About these data: all values are estimated by a machine-learned model of the named method and are neither calculated nor measured. Some random noise has been added.

If you need the binding energy for the W_i defect paired with the As-on-Ti substitution at nearest-neighbour distance in TiO2 (P42/mnm) (remark: all defects neutral), estimated HSE06 gives 1.02 eV.
The estimated r2SCAN+rVV10 number for the relaxed work of separation of the Pd(111)/IrO2(110) (rutile structure) interface with S at 2/3 monolayer coverage (remark: this method has passed no lab check, and failed one on pairs that react) is 1.7 J/m2.
Here the defect binding energy (pair and separate parts all uncharged, positive means bound) for a single S interstitial in the first coordination shell of Br on a host lattice site in germanium is given by estimated HSE06 as 2.11 eV.
For a system consisting of silicon containing one vanadium atom in an interstitial position attached to a vacancy decorated with three Se on adjacent substitutional sites, the estimated HSE06 interstitial binding energy (relative to the existing neutral cluster and a distant neutral interstitial, positive if bound) is about 0.9 eV.
Modelling a pair of adjacent defects in InGaZnO4 (P2/m) comprising one Sc atom in place of a host Zn atom and B at an interstitial site with estimated HSE06, one finds that the neutral-pair binding energy is -0.9 eV.
The estimated r2SCAN number for the interfacial segregation energy of Tl (hcp) on SiGe(110) with one Li atom in an interstitial position at the interface (remark: an idealized interface) is about -0.50 eV.
Estimated HSE06 predicts the binding energy for one Sb atom in place of a host S atom as a nearest neighbour of a single Ag interstitial in bulk 2H-WS2 (remark: all defects neutral) to be about 0.83 eV.
The value we adopt for the estimated r2SCAN bulk-to-interface transfer energy (dopant energy at the best interface site minus that in the semiconductor) of substitutional Bi on the Ge site where Ta5Si3 (relaxed from COD 1528331) meets Ge(001) (remark: an idealized interface) is -1.6 eV.
This section concerns the first-neighbour pair formed by the Ag interstitial and Si on the N sublattice in cubic BN (remark: all defects neutral), whose pairwise binding energy in estimated HSE06 is 5.9 eV.
Entry for Na on the Si sublattice and Sc at an interstitial site in adjacent positions in the SiGe (F-43m) lattice: estimated HSE06 neutral-state binding energy = 3.2 eV.
For Nb-ended Nb2AlC(0001) (211 MAX structure) covered first with 2.7e14 atoms/cm² of O and then with In(101) (remark: not checked against measurements), the estimated r2SCAN film-substrate work of separation (including relaxation, with the impurity remaining on the surface where it is more stable) is 1.94 J/m2.
The estimated r2SCAN functional places the interface segregation energy (lowest-energy interface site minus semiconductor bulk site) for one Al atom in an interstitial position at the interface of Be5Au on Si(001) (remark: an idealized interface) at -2.7 eV.
We consider a film of Rh(111) on BeAl2O4(100) (olivine structure) with 5.2 Cl atoms per square nanometre at the interface (remark: not checked against measurements), for which the estimated r2SCAN relaxed separation work (lower of the values for leaving the impurity on the film or on the substrate) is 0.3 J/m².
The segregation energy per atom (most stable interface position minus a position inside the semiconductor) for S on a host lattice site at the interface of Os on Si(111) (remark: an idealized interface), according to estimated r2SCAN, is about -2.13 eV.
Q: What is the estimated r2SCAN separation energy per unit area (after relaxation, impurity kept on the side that minimizes the energy) for the Pd(111)/rock salt-type NbN(001) junction incorporating 6.2 atoms of H per square nanometre (remark: not checked against measurements)? A: 1.5 J/m².
Within the estimated HSE06 approximation, the pair dissociation energy (energy needed to split the neutral pair into isolated neutral defects) for a defect pair in 4H-SiC with Cu occupying one Si site next to the Te_C substitutional defect takes the value 4.8 eV.
The entry for an overlayer of Hf(0001) on HfO2(111) (baddeleyite structure) with a sheet density of 5.5e14 H atoms per cm² at the buried interface (remark: this method failed a lab check: a work of adhesion's change between two substrates) records the estimated r2SCAN+rVV10 work of separation (relaxed separated slabs minus the joined interface, per unit area, with the impurity on its preferred side) as 1.90 J/m².
